compound  space group  method  polaronic hole mass [m_0]
Ba2CaS3  P-3m1  ML-r2SCAN+rVV10 and r2SCAN  1.41
SrGa2Te4  Cccm  ML-r2SCAN+rVV10 and r2SCAN  0.58
Er3CuSiS7  P6_3  ML-r2SCAN meta-GGA  1.66
AcCuMo2O8  P-1  ML-r2SCAN meta-GGA  10.3
BaSrZnS3  Pnma  ML-r2SCAN meta-GGA  1.79
Ag2Ga2SeS3  C2  ML-r2SCAN meta-GGA  0.60
MgBi2Te4  R-3m  ML-r2SCAN+rVV10 and r2SCAN  0.42
LiCsO2  C2/m  ML-r2SCAN meta-GGA  14.0
Gd3GaS6  Pnnm  ML-r2SCAN meta-GGA  1.40
Ba2CeO4  Pbam  ML-r2SCAN meta-GGA  6.9
SrGa2P2  P6_3/mmc  ML-r2SCAN+rVV10 and r2SCAN  0.177
MgP2  P4_32_12  ML-r2SCAN meta-GGA  1.41